a-In$_{25}$Te$_{36}$Se$_{39}$ by ML-r²SCAN with HSE06's shift (remark: a learned potential made the glass; this method failed a lab check) → predicted band gap energy by the Tauc method 0.89 eV
a-As$_{62}$Ga$_{5}$S$_{33}$ by ML-r²SCAN+D3 (remark: a learned potential made the glass) → predicted band gap excluding tail states 1.50 eV
NaSbTe$_{2}$ (R$\bar{3}$m) by ML-HSE06 with spin-orbit coupling where it matters, over all directions → effective mass of electrons 0.180 m_e
AlVBO$_{4}$ (Imma), point defect Va$_{O}$, optimal growth conditions for forming the defect by ML-r²SCAN with HSE06 band edges (remark: further charges may be stable) → E$_{form}$ (E$_{F}$ at midgap) 2.78 eV
Fr$_{3}$CoAl$_{3}$O$_{7}$ (R3m) by ML-r²SCAN+U → shear modulus μ 28.0 GPa
a-As$_{23}$Si$_{8}$Se$_{54}$Te$_{15}$ by an ML model of a learned potential → density (d) 4.22 g/cm3
TiPt2Pd (I4/mmm), (112) surface by an ML model of the study of adsorption in HSE06+D4 (starting from r²SCAN's structures) → energy of adsorption of hydrogen from D4-corrected HSE06 -0.71 eV
HgS (P3$_{2}$21), point defect As$_{S}$ by an ML model of the study of a defect (r²SCAN+rVV10, against HSE06's band edges) (remark: further charges may be stable) → E$_{f}$(defect) at E$_{F}$ = (E$_{V}$ + E$_{C}$)/2 for the most favorable chemical potentials 0.75 eV
MnZn$_{3}$ (Immm) by ML-r2SCAN meta-GGA → K$_{0}$ 92 GPa
Ba4MoSI2 (P2/m) by ML-HSE06 hybrid DFT → predicted E$_{g}$ 0.00 eV
HfGa2 on InAs(001) by ML-r2SCAN meta-GGA → interfacial energy 0.65 J m-2
SmHgMo$_{2}$O$_{8}$ (P$\bar{1}$) by ML-r²SCAN+rVV10 → effective mass of electrons 2.65 m_e
amorphous 51.3SnO$_{2}$-34.6ZnO-9.4HfO$_{2}$-4.7Al$_{2}$O$_{3}$ (mol%) by ML-r²SCAN with HSE06's shift (remark: a learned potential made the glass; this method failed a lab check) → predicted band gap energy by the Tauc method 2.67 eV
Ba$_{4}$Ta$_{2}$S$_{9}$ (P6$_{3}$/m), (0001) slab by ML-r2SCAN meta-GGA → E$_{vac}$ − E$_{VBM}$ 4.43 eV
In0.3125Ga0.6875As0.375Sb0.625/InAs0.75Sb0.25 on ZnTe(110) by ML-HSE06 + SOC (remark: this method failed a lab check) → E$_{c}$(InAs$_{0.75}$Sb$_{0.25}$) - E$_{c}$(In$_{0.3125}$Ga$_{0.6875}$As$_{0.375}$Sb$_{0.625}$) -0.35 eV
Mg4AlIn4Si3 (P-3m1), (0001) surface by ML-r2SCAN meta-GGA → vacuum work function 3.89 eV